Machine-learning estimates, not calculations

With estimated r2SCAN+rVV10, we obtain for LaZn(100)/cubic TaN(100) a W$_{sep}$ of 2.13 J/m^2.
Calculations on PdHg(110)/KMgH$_3$(110) with estimated r2SCAN+rVV10 (remark: this method failed a lab check: work of separation) yield a W$_{sep}$ of 1.11 J/m^2.
Calculations on LaPt$_2$(111)/Si$_2$N$_2$O(100) with estimated r2SCAN+rVV10 (remark: this method failed a lab check: work of separation) yield a W$_{sep}$ of 3.97 J/m^2.
Calculations on GdSb(100)/Li(111) with estimated r2SCAN+rVV10 yield a W$_{sep}$ of 1.69 J/m^2.
Calculations on BaAl$_2$O$_4$(0001)/tetragonal GeO$_2$(101) with estimated r2SCAN+rVV10 yield a W$_{sep}$ of 2.01 J/m^2.
With estimated r2SCAN+rVV10, we obtain for Tm(10-11)/TaB(010) a W$_{sep}$ of 3.93 J/m^2.
With estimated r2SCAN+rVV10, we obtain for SrNb$_4$O$_6$(001)/tetragonal HfO$_2$(001) (remark: this method failed a lab check: work of separation) a W$_{sep}$ of 1.45 J/m^2.
With estimated r2SCAN+rVV10, we obtain for V$_5$Si$_3$(100)/CaTe(100) (remark: this method failed a lab check: work of separation) a W$_{sep}$ of 1.55 J/m^2.
With estimated r2SCAN+rVV10, we obtain for NbC(100)/Mo$_2$N(001) a W$_{sep}$ of 2.63 J/m^2.
With estimated r2SCAN+rVV10, we obtain for Ru$_2$Si(010)/CuAu(001) a W$_{sep}$ of 3.75 J/m^2.
Calculations on P6/mmm LaGa2(0001) on P42/ncm AuI(001) with estimated r2SCAN+rVV10 (remark: this method failed a lab check: work of separation) yield a W$_{sep}$ of 2.33 J/m^2.
Calculations on Ge(111)/cubic CdS(111)A with estimated r2SCAN+rVV10 yield a W$_{sep}$ of 1.23 J/m^2.
Calculations on I4/mmm BaO2(001) on P63mc ZnO(10-10) with estimated r2SCAN+rVV10 yield a W$_{sep}$ of 0.76 J/m^2.
Calculations on PtGe(001)/TbNiSb(110) with estimated r2SCAN+rVV10 (remark: this method failed a lab check: work of separation) yield a W$_{sep}$ of 1.96 J/m^2.
With estimated r2SCAN+rVV10, we obtain for Fm-3m TiN(100) on P-3m1 SrMg2As2(10-11) (remark: this method failed a lab check: work of separation) a W$_{sep}$ of 0.72 J/m^2.
With estimated r2SCAN+rVV10, we obtain for LuS(100)/InN(11-20) (remark: this method failed a lab check: work of separation) a W$_{sep}$ of 2.07 J/m^2.
Calculations on WN(10-10)/ZnPtF$_6$(12-32) with estimated r2SCAN+rVV10 (remark: this method failed a lab check: work of separation) yield a W$_{sep}$ of 1.1 J/m^2.
With estimated r2SCAN+rVV10, we obtain for Pd(110)/Pd$_{20}$Te$_7$(11-20) a W$_{sep}$ of 2.87 J/m^2.
Calculations on ZnRh$_2$O$_4$(111)/InS(101) with estimated r2SCAN+rVV10 yield a W$_{sep}$ of 2.07 J/m^2.
Calculations on P4/mmm MnIr(110) on C2/m ZnV2O6(001) with estimated r2SCAN+rVV10 (remark: this method failed a lab check: work of separation) yield a W$_{sep}$ of 1.73 J/m^2.
Calculations on RbI(100)/ZnGa$_2$Te$_4$(100) with estimated r2SCAN+rVV10 yield a W$_{sep}$ of 0.14 J/m^2.
Calculations on Pb(001) on Si3N4(10−10) (β-silicon nitride structure) with estimated r2SCAN+rVV10 (remark: this method failed its lab check) yield a W$_{sep}$ of 0.62 J/m^2.
With estimated r2SCAN+rVV10, we obtain for Al(001) on ZrSiO4(100) (zircon structure) (remark: this method failed a lab check: a work of adhesion's change between two substrates) a W$_{sep}$ of 1.02 J/m^2.
With estimated r2SCAN+rVV10, we obtain for Ti$_2$InN(0001)/Gd$_2$BiO$_2$(001) a W$_{sep}$ of 3.31 J/m^2.
Calculations on Pd$_2$Si(11-21)/fcc Co(110) with estimated r2SCAN+rVV10 yield a W$_{sep}$ of 3.62 J/m^2.
Calculations on PaIr$_3$(100)/LaLuO$_3$(001) with estimated r2SCAN+rVV10 (remark: this method failed a lab check: work of separation) yield a W$_{sep}$ of 1.89 J/m^2.
With estimated r2SCAN+rVV10, we obtain for CaCl$_2$(100)/hexagonal BN(0001) a W$_{sep}$ of 0.18 J/m^2.
With estimated r2SCAN+rVV10, we obtain for TaNi$_2$(110)/hexagonal BN(0001) (remark: this method failed a lab check: work of separation) a W$_{sep}$ of 0.68 J/m^2.
Calculations on HoTl(111)/SrMg$_2$Sb$_2$(0001) with estimated r2SCAN+rVV10 (remark: this method failed a lab check: work of separation) yield a W$_{sep}$ of 1.28 J/m^2.
With estimated r2SCAN+rVV10, we obtain for Na(100)/YF$_3$(010) (remark: this method failed a lab check: work of separation) a W$_{sep}$ of 0.41 J/m^2.
With estimated r2SCAN+rVV10, we obtain for HfSi(001)/Pd$_3$Te$_2$(021) a W$_{sep}$ of 2.55 J/m^2.
With estimated r2SCAN+rVV10, we obtain for Ir(111)/LaInO$_3$(110) (remark: this method failed a lab check: work of separation) a W$_{sep}$ of 1.59 J/m^2.